Estimates, from a fitted model

ML-estimated bulk modulus [GPa]:
Ni7La is 140
Sb2S is 39
Lu2MgHgS5 is 69
YMnAsO0.95F0.05 is 78
Sc4AlSiNO8 is 170
Cu3N0.9212Ge0.0588I0.05 is 120
Al2Ca9Si6 is 52
Ti0.06Ru0.94S1.97 is 180
tetragonal GaVO4 [I41/a] is 100
La2W3S0.6O11.4 is 69
Mn3SnH10 is 31
SmGe3W is 120
Ti0.82Zr0.18 is 100
Mg3N is 61
Eu2Si3 is 65
Ho0.01Pr0.99MnO3 is 140
LiCaMg2F7 is 79
cubic TiC0.48O0.48 [Fm-3m] is 250
Ba2Mn2O5 is 120
monoclinic GdNO4 [C2/c] is 80
TiSnPd3S6 is 64
Ir0.56Rh0.44 is 310
LaCrO4 is 110
BaF3Rb [Pm-3m] is 38